Values estimated by a neural network for materials that may not exist.

With ML-r2SCAN with HSE06 band edges, we obtain for a Mo-on-W substitution (Mo_{W}) in Cu₆SnWSe₈ (F4̄3m) (remark: further charges may be stable) a transition level above valence band (0/-1) of 1.0 eV.

Calculations on a dilute solid solution of tin in Bi (bismuth) (C2/m) with ML-r2SCAN+rVV10 yield a heat of solution from its element of 0.2 eV.

Calculations on the Pb₃O₂ (112̄0) surface (R3̄m) with ML-RPBE yield an adsorption energy of OH by RPBE of 0.4 eV.

Calculations on NaLaCaWO₆ (C2/m) with ML-r2SCAN meta-GGA yield an electron effective mass of 1.8 electron masses.

Calculations on Mn3Fe6Bi2As3Br3O18 (P1) with ML-r2SCAN+U yield an electron effective mass of 1.2 electron masses.

With ML-r2SCAN+rVV10, we obtain for SnSi2Te6 (C2/c) a bulk modulus of 21 GPa.

With an ML model of a learned potential, we obtain for amorphous As28Si9Se49Te14 a density of 4.2 g/cm³.

With ML-HSE06 hybrid DFT, we obtain for ZnV₅O₁₀ (P1) an electronic permittivity of 6.4.

With ML-r2SCAN+U+rVV10 and HSE06, we obtain for AuCl₃ (gold trichloride) (P1̄) a static dielectric constant of 5.4.

Calculations on a TaN(101̄0) [P6̄m2]/BeO(101̄0) [P6₃mc] stack with ML-r2SCAN+rVV10 (remark: this method failed a lab check) yield a work of separation of 0.8 J/m².

With ML-r2SCAN meta-GGA, we obtain for the (010) surface of Cd16Be16S31Se (Imm2) a surface energy of 0.5 J/m².

With ML-r2SCAN+rVV10, we obtain for CsGa₃Te₄ (P2/m) (temperature: 300) a mean lattice thermal conductivity with one isotope of each element at 300 K by the Boltzmann equation in r2SCAN of 0.7 W/(m K).

With ML-r2SCAN+U, we obtain for Fe₃(AsO₄)₂(OH)₃ (Pbcn) a bulk modulus of 90 GPa.

With ML-r2SCAN with HSE06 band edges, we obtain for Hf5Si3 on Si(001), with segregated Hf (remark: this method failed a lab check) an electron barrier of 0.3 eV.

Calculations on the Au(001)/orthorhombic perovskite-type LaGaO₃(100) interface with ML-r2SCAN+rVV10 (remark: this method failed a lab check) yield a work of separation of 0.9 J/m².

With ML-r2SCAN+rVV10, we obtain for Ca(Cl₂PO₂)₂ (C2) a formation energy of -2.1 eV per atom.

With ML-r2SCAN+rVV10 with HSE06 band edges, we obtain for the TiSi₂(010) [Cmcm]/LuNiSb(110) [F4̄3m] contact (remark: this method failed a lab check) an electron barrier of 0.2 eV.

Calculations on amorphous CaO-Bi₂O₃ (molar ratio 70.1:29.9) with ML-r2SCAN with HSE06's shift (remark: a learned potential made the glass; this method failed a lab check) yield an estimated Tauc gap of 3.2 eV.

With ML-r2SCAN meta-GGA, we obtain for the AlGaSb₂(001)/TaPd₂ interface an interface energy of 0.2 J/m².

With an ML model of the study of adsorption in HSE06+D4 (starting from r2SCAN's structures), we obtain for the (110) facet of CdSiAs₂ (cadmium silicon arsenide) (I4̄2d) an adsorption energy of S by HSE06+D4 of -0.4 eV.

With ML-HSE06 + spin-orbit coupling, we obtain for the AlGaAs (Al content 18.75%)/In₀.₀₆₂₅Ga₀.₉₃₇₅As₀.₆₈₇₅Sb₀.₃₁₂₅ heterojunction grown on GaAs₀.₁₈₇₅P₀.₈₁₂₅(001) (remark: this method failed a lab check) a hole barrier from the first layer into the second of -0.7 eV.

Calculations on CdNb in contact with a-HfO₂ with ML-r2SCAN meta-GGA (remark: a learned potential made the glass; this method failed a lab check) yield an effective work function of 3.7 eV.

With ML-r2SCAN with HSE06 band edges, we obtain for La on Al's site in Al4La6O15 (Cm) (in the growth that favours it most) (remark: further charges may be stable) a formation energy with Fermi level in mid gap of 2.3 eV.

With ML-HSE06, on the structure from r2SCAN+U, we obtain for PuMoO6 (R-3) an electronic permittivity of 6.7.

Calculations on O vacancy diffusion in Ba₂VFeP₄O₁₆ (P1̄) (path: the easiest) with ML-r2SCAN on a learned potential's paths yield a migration barrier of 0.8 eV.

Calculations on the GaAgBi₂Te₂S₃ (010) surface (P1̄) with ML-r2SCAN meta-GGA yield a surface energy of 0.2 J/m².

With ML-r2SCAN with HSE06's shift, we obtain for amorphous Sr55O24Al12Ti9 oxide (remark: a learned potential made the glass; this method failed a lab check) an estimated Tauc gap of 4.8 eV.

With ML-r2SCAN meta-GGA, we obtain for RbCsBeF₄ (P6₃) a static dielectric constant of 5.9.

Calculations on ScNi₄Ag₂ (I4/mmm) with ML-r2SCAN meta-GGA yield a plasma frequency of 3.7 eV.

With ML-r2SCAN meta-GGA, we obtain for a dilute solid solution of sulfur in Mn (manganese metal) (I4̄3m) a heat of solution from its element of -0.6 eV.

With ML-r2SCAN+rVV10, we obtain for GaHSe (Cm) an estimated band gap of 2.4 eV.

With ML-r2SCAN+rVV10, we obtain for monolayer PbI2 on ZrN(100) a unrelaxed work of separation of 1.5 J/m².